# Values estimated by a neural network for possibly hypothetical materials

## CaAl4SiN6(110) slab [P-1, no. 2], from the bulk band edges
ML-HSE06 hybrid DFT results
ionization potential: 5.25 eV

## Sr2Cu2HfSe5 [C2/m], (101) surface, from the bulk band edges
ML-HSE06 hybrid DFT results
ionization potential: 5.44 eV

## NbS4(10-1) slab [C2/c, no. 15], from the bulk band edges
ML-HSE06 hybrid DFT results
ionization potential: 5.17 eV

## Ba24Mn7SbO40(010) slab [Imm2, no. 44], from the bulk band edges
ML-r²SCAN+U results
ionization potential: 2.71 eV

## rhenium(IV) fluoride(001) slab [I4/mmm, no. 139], from the bulk band edges
ML-HSE06 hybrid DFT results
ionization potential: 9.25 eV

## Ca3GaN3(0001) slab [P63/m, no. 176], from the bulk band edges
ML-r2SCAN meta-GGA results
ionization potential: 4.04 eV

## V6CdGe6Te34(131) slab [C2/m, no. 12], from the bulk band edges
ML-HSE06 hybrid DFT results
ionization potential: 5.18 eV

## BaTa2O6 [Pmma], (011) surface, from the bulk band edges
ML-HSE06 hybrid DFT results
ionization potential: 6.83 eV

## Sr3CuAlO6(010) slab [C2/c, no. 15], from the bulk band edges
ML-r2SCAN meta-GGA results
ionization potential: 3.33 eV

## dibarium silicide(110) slab [Fm-3m, no. 225], from the bulk band edges
ML-r2SCAN meta-GGA results
ionization potential: 2.48 eV

## CuTlGeS4(112) slab [I-4, no. 82], from the bulk band edges
ML-r2SCAN meta-GGA results
ionization potential: 5.87 eV

## La11AsHO17(12-1) slab [P-1, no. 2], from the bulk band edges
ML-r2SCAN meta-GGA results
ionization potential: 3.44 eV

## N3S4O2F(110) slab [P21/c, no. 14], from the bulk band edges
ML-HSE06 hybrid DFT results
ionization potential: 7.44 eV

## manganese metastannate(01-12) slab [R-3, no. 148], from the bulk band edges
ML-r²SCAN+U results
ionization potential: 5.53 eV

## CdSiN2(001) slab [Pm, no. 6], from the bulk band edges
ML-r2SCAN meta-GGA results
ionization potential: 4.59 eV

## Ti6H6CuN8O4(010) slab [P21/c, no. 14], from the bulk band edges
ML-HSE06 hybrid DFT results
ionization potential: 5.51 eV